These calculated values have been blurred a little, so none is exact

Task: estimate the approximate HSE06 result for a P substitutional on Si next to a N substitutional on O (P(Si)–N(O)) in ZrSiO4 (zirconium silicate) (I4_1/amd, #141).
Answer: ε(1+/2+) − Ev 1.26 eV

Task: estimate the approximate HSE06 result for a N substitutional on O (N(O)) in rutile germanium dioxide (remark: the host may rearrange around N_O(+4)).
Answer: ε(0/4+) − Ev 0.68 eV

Task: estimate the approximate HSE06 result for a Ti substitutional on Hf next to a C substitutional on O (Ti(Hf)–C(O)) in HfZrO4 (HZO) (Pc, #7) (alloy in an ordered configuration) (remark: the host may rearrange around C_O–Ti_Hf(+4)).
Answer: ε(2+/4+) − Ev 2.66 eV

Q: What does approximate HSE06 give for Ga on Zr's site next to N on O's site in monoclinic ZrO2 (P21/c) (remark: Ga_Zr–N_O(+6) may not be converged)?
A: The ε(4+/6+) − Ev is 0.66 eV.

Task: estimate the approximate HSE06 result for a Cl substitutional on C next to an As substitutional on Si (Cl(C)–As(Si)) in 4H-silicon carbide.
Answer: ε(2+/3+) − Ev 0.99 eV

Q: What does approximate HSE06 give for a Mg substitutional on Al next to a C substitutional on Al (Mg(Al)–C(Al)) in α-alumina (R-3c, #167) (remark: C_Al–Mg_Al(-4) has rearranged away from the named sites; the host may rearrange around C_Al–Mg_Al(-4); C_Al–Mg_Al(-4) may not be converged)?
A: The ε(4−/2−) − Ev is 6.11 eV.

Q: What does approximate HSE06 give for a H interstitial next to a N substitutional on O (H(i)–N(O)) in cubic yttrium oxide?
A: The ε(2−/0) − Ev is 4.37 eV.

Q: What does approximate HSE06 give for a Si vacancy next to an As substitutional on Si (V(Si)–As(Si)) in α-quartz silica (P3_221, #154) (remark: As_Si–v_Si(-1) has rearranged away from the named sites; the host may rearrange around As_Si–v_Si(-1))?
A: The acceptor ionization energy (1−/0) is 3.95 eV.

Q: What does approximate HSE06 give for a vacancy of Ga next to a vacancy of P in zinc-blende GaP (F-43m) (remark: the host may rearrange around v_Ga–v_P(-4))?
A: The ε(4−/3−) − Ev is 2.19 eV.

Q: What does approximate HSE06 give for Ti on Si's site next to a vacancy of Si in beta-Si3N4 (P63/m) (remark: Ti_Si–v_Si(0) can rearrange into a lower defect; the host may rearrange around Ti_Si–v_Si(0); the host may rearrange around Ti_Si–v_Si(-1); Ti_Si–v_Si can rearrange into a lower defect)?
A: The acceptor ionization energy (1−/0) is 1.74 eV.

Q: What does approximate HSE06 give for a Ga vacancy next to a S substitutional on As (V(Ga)–S(As)) in CuAu-I ordered InGaAs2 (P-4m2, #115) (alloy in an ordered configuration)?
A: The ε(2−/1−) − Ev is 0.22 eV.

Q: What does approximate HSE06 give for a Ti substitutional on Ga next to a Cl substitutional on O (Ti(Ga)–Cl(O)) in beta-gallium oxide?
A: The ε(1+/2+) − Ev is 2.94 eV.

Task: estimate the approximate HSE06 result for a Ga vacancy next to a Sc substitutional on Ga (V(Ga)–Sc(Ga)) in wurtzite gallium nitride (remark: Sc_Ga–v_Ga can rearrange into a lower defect).
Answer: acceptor ionization energy (1−/0) 1.35 eV

Task: estimate the approximate HSE06 result for a H interstitial next to a Be substitutional on B (H(i)–Be(B)) in h-boron nitride (P6_3/mmc, #194).
Answer: ε(2−/0) − Ev 4.67 eV

Task: estimate the approximate HSE06 result for a F substitutional on O next to an Al substitutional on Ti (F(O)–Al(Ti)) in tetragonal strontium titanate (remark: sensitive to the host's soft mode; the perfect host can distort, which the reference lacks).
Answer: ε(0/1+) − Ev 0.22 eV